Estimated by a model fitted to DFT

Formula, Symmetry, Case, Method, Remark, Result
α-quartz SiO₂, #154, complex formed by a vacancy on the silicon sublattice and carbon replacing oxygen, surrogate HSE, -, binding energy (positive if they attract) (between neutral defects) 6.77 eV
Ga₂O₃, #12, "V_{Ga}-mediated Mo_{Ga} diffusion, β-phase, q = 0", estimated r²SCAN, -, migration barrier 2.86 eV
wurtzite AlN, #186, complex formed by barium replacing aluminum and boron replacing aluminum, surrogate HSE, -, binding energy (positive if they attract) (B_Al(0) + Ba_Al(0) → B_Al–Ba_Al(0)) 1.21 eV
MgO, #225, complex formed by cobalt at an interstitial site and niobium replacing magnesium, estimated HSE, shallow levels aren't counted, transition level above valence band (+2/+1) 4.64 eV
cubic BAs, F-43m, Sb on B's site next to Ti on B's site, ML-HSE, -, binding energy (positive if they attract) (between neutral defects) 0.26 eV
θ-Al₂O₃, -, complex formed by phosphorus replacing oxygen and chlorine replacing oxygen, ML-predicted HSE, -, binding energy (positive if they attract) (Cl_O(+1) + P_O(+1) → Cl_O–P_O(+2)) 0.01 eV
β-Si₃N₄, #176, complex formed by beryllium at an interstitial site and sulfur replacing nitrogen, surrogate HSE, -, binding energy (positive if they attract) (between neutral defects) 1.03 eV
A-La₂O₃, -, complex formed by copper at an interstitial site and aluminum replacing lanthanum, ML-HSE, -, binding energy (positive if they attract) (Al_La(0) + Cu_i(-1) → Al_La–Cu_i(-1)) 0.74 eV
cubic GaSb, -, complex formed by oxygen at an interstitial site and tellurium replacing antimony, ML-estimated HSE, -, binding energy (positive if they attract) (Fermi level at mid-gap) 0.17 eV
monoclinic ZrO₂, -, complex formed by nitrogen at an interstitial site and calcium replacing zirconium, estimated HSE, -, binding energy (positive if they attract) (between neutral defects) 3.48 eV
HfO2, Pca21, B on Hf's site next to Li on Hf's site, surrogate HSE, -, binding energy (positive if they attract) (B_Hf(-1) + Li_Hf(-1) → B_Hf–Li_Hf(-2)) 1.1 eV
4H-SiC, -, complex formed by hydrogen at an interstitial site and iron at an interstitial site, ML-predicted HSE, -, binding energy (positive if they attract) (Fe_i(0) + H_i(-1) → Fe_i–H_i(-1)) 0.48 eV
c-Si, -, complex formed by sodium at an interstitial site and sulfur at a substitutional site, estimated HSE, -, binding energy (positive if they attract) (S_Si(0) + Na_i(+1) → S_Si–Na_i(+1)) 0.68 eV
rutile TiO2, P42/mnm, B on Ti's site next to Mo on Ti's site, ML-predicted HSE, -, binding energy (positive if they attract) (Fermi level at the host's own trapped hole's level) 0.25 eV
LiTaO₃, #161, "Caᵢ migration, rhombohedral, q = +2", ML-estimated HSE, -, migration barrier 2.19 eV
BN, #216, complex formed by carbon at an interstitial site and strontium replacing boron, ML-estimated HSE, shallow levels aren't counted, transition level above valence band (+1/0) 2.09 eV